Estimates for ideal, clean interfaces

- BaMoO3(100) on top of tetragonal ZrO2(100): ML-estimated r2SCAN+rVV10 (remark: this method failed a lab check: work of separation) work of separation 1.79 J/m²
- KHgF3(110) on top of Li2AgSb(110): ML-estimated r2SCAN+rVV10 work of separation 2.19 J/m²
- rhombohedral Ga2O3(10-11) on top of SnS2(0001): ML-estimated r2SCAN+rVV10 work of separation 0.29 J/m²
- LaOF(101) on top of Ag2BaSnS4(100): ML-estimated r2SCAN+rVV10 work of separation 0.59 J/m²
- AlGaAs2(112) [zincblende (110)] on top of CaZrO3(100): ML-estimated r2SCAN+rVV10 work of separation 1.65 J/m²
- Co2MnSi(110) on top of Cr3C2(001): ML-estimated r2SCAN+rVV10 work of separation 4.44 J/m²
- HfTe2(0001) on top of ErAs(100): ML-estimated r2SCAN+rVV10 work of separation 0.46 J/m²
- TmAu(111) on top of Cu3Al(001): ML-estimated r2SCAN+rVV10 work of separation 2.67 J/m²